These calculated values have been blurred a little, so none is exact.

The approximate r²SCAN+rVV10 with HSE06 band edges functional places the Schottky barrier height for electrons for a ThTe(100) (Pm-3m) contact to TiO2(112) (I41/amd) (remark: this method failed a lab check: a barrier's change between two metals on one substrate) at 0.3 eV.
The predicted lowest calculated energy vs. the NN pair (charge 0, separation 4.24 Å) for N on O's site next to Nb on Hf's site in monoclinic HfO2 (P21/c), using approximate r2SCAN, is 0.6 eV.
The approximate HSE06 binding energy of the complex (energy cost of separating the pair) for E_F at midgap for Ga_Si-Si_i in diamond cubic Si (remark: Ga_Si–Si_i(+1) has rearranged away from the named sites) is 2.03 eV.
Property: unrelaxed work of adhesion; system: crystalline Ta3MoC4 on amorphous ZrO2 with 4.5 O/nm² between them (remark: a learned potential made the glass); approximate r2SCAN value: about 3.94 J m-2.
For a system consisting of the Cd–vacancy pair moving on the Be sublattice in wurtzite BeO (P63mc, q = -2), the approximate r2SCAN upper limit of the migration energy for three-dimensional diffusion is 2.1 eV.
In this work, the binding energy of the complex (energy cost of separating the pair) for (V_B–H_i)[-] from V_B[-] + H_i[0] for V_B-H_i in c-BAs at the approximate r2SCAN level is about 2.96 eV.
Density functional theory with approximate HSE06 with spin–orbit coupling puts the electron Schottky barrier shift Δφ_Bn for S for Si in the film (site 9, with 6 Ti and 3 Si as neighbours) at a contact of amorphous Ti0.50Si0.50 on Si, sample 1 at about 0.12 eV.
Approximate r²SCAN+rVV10 with HSE06 band edges puts the VBM of SrS2 relative to SiO2 for SrS2(112) (I4/mcm) on SiO2(100) (P41212) at about 4.86 eV.
Approximate r²SCAN+rVV10 interface separation energy for TeO2(101) (P41212) on top of CuBS2(103) (I-42d): about 0.72 J m-2.
Within approximate HSE06, the binding energy of the complex (energy cost of separating the pair) for neutral pair from neutral constituents for Ge_Si-V_O in alpha-quartz SiO2 comes to about 1.21 eV.
With approximate r²SCAN+rVV10 with HSE06 band edges, the VBM of WSi2N4 relative to MoS2 for 1L-MoS2/1L-WSi2N4 (remark: this method failed a lab check: barrier for holes) is about 0.3 eV.
For N_O-N_O in bixbyite Y2O3, approximate HSE06 gives the (2+/+) charge transition level above the VBM as 2.23 eV.
Using approximate r2SCAN, we find that the energy of the highest-lying transition state in which the impurity atom moves for the Co–vacancy pair moving on the Nb sublattice in bcc Nb (Im-3m) is 1.32 eV.
For Sc_Hf-W_Hf in monoclinic ordered Hf0.5Zr0.5O2 (Pc, compositionally ordered alloy), we find the approximate r2SCAN (-/2-) charge transition level above the VBM to be about 4.3 eV.
The approximate HSE06 number for the binding energy of the complex (energy cost of separating the pair) for E_F at midgap of Ga_Hf-Sr_Hf in monoclinic ordered Hf0.5Zr0.5O2 (Pc, compositionally ordered alloy) is 0.26 eV.
The approximate r²SCAN with HSE06 band edges functional places the Schottky barrier height for holes for PdGa on H-terminated diamond(001) (remark: this method failed its lab check) at 0.7 eV.
